Estimates from a network trained on simulations for known or invented materials.

Calculations on the junction between LaY0.5Ga0.5O3 and LaScO3 on a (001) LaGaO3 substrate with an ML model of a dielectric-dependent hybrid + SOC (remark: this method failed a lab check) yield a band offset VBM(LaGa0.5Y0.5O3) − VBM(LaScO3) of -0.14 eV.

Calculations on amorphous Sr0.7Zr0.3O1.3 on GaN with ML-r2SCAN with hybrid band edges (remark: a learned potential made the glass; this method failed a lab check) yield a band offset CBM(Sr0.7Zr0.3O1.3) − CBM(GaN) of 1.55 eV.